Rough figures, taken from calculations and perturbed at random

Calculations on a fluorine interstitial adjacent to germanium at the zirconium position in baddeleyite (ZrO2) with approximate HSE06 (remark: Ge_Zr–F_i can rearrange into a lower defect; the host may rearrange around F_i(0); F_i can rearrange into a lower defect) yield a binding energy (positive if they attract) (Ge_Zr(0) + F_i(0) → Ge_Zr–F_i(0)) of 0.53 eV.
With approximate HSE06, we obtain for As on N's site next to interstitial F in wurtzite GaN (space group P63mc) (remark: As_N–F_i can rearrange into a lower defect; F_i can rearrange into a lower defect) a binding energy (positive if they attract) (As_N(0) + F_i(-1) → As_N–F_i(-1)) of 0.16 eV.
With approximate HSE06, we obtain for Cl on C's site next to N on C's site in 4H-SiC (space group P63mc) (remark: Cl_C–N_C(+4) may not be converged) a binding energy (positive if they attract) (Cl_C(+3) + N_C(+1) → Cl_C–N_C(+4)) of -1.1 eV.
With approximate HSE06, we obtain for an oxygen vacancy adjacent to calcium at the hafnium position in monoclinic HfO2 (space group P2_1/c) (remark: at or just beyond a band edge in HSE06) a transition level below conduction band (-2/-3) of -0.13 eV.
Calculations on molybdenum diffusing interstitially in bixbyite In2O3 (space group Ia-3) (q=+3, unpaired electrons: 3) with approximate r2SCAN (remark: At the lowest form or the saddle a carrier is only weakly bound, and spreads over much of the supercell) yield a migration barrier (in all three dimensions) of 1.78 eV.
Calculations on fluorine at the oxygen position adjacent to carbon at the oxygen position in alpha-Al2O3 with approximate HSE06 (remark: C_O–F_O(+4) may not be converged) yield a transition level above valence band (+4/+3) of 1.83 eV.
Calculations on magnesium at the gallium position adjacent to indium at the gallium position in cubic GaAs with approximate HSE06 yield a binding energy (positive if they attract) (Fermi level at mid-gap) of 0.25 eV.